| Formula | Symmetry | Theory | Remark | Result |
|---|---|---|---|---|
| PdIrN | P4/mmm, No. 123 | ML-r²SCAN | - | Im ε_inter at ħω = 1.25 eV 27.4 |
| BaVP | Cmce, No. 64 | ML-r²SCAN | probably metallic, and in good metals electrons carry most of the heat | minimum lattice thermal conductivity κ_min 0.466 W m⁻¹ K⁻¹ |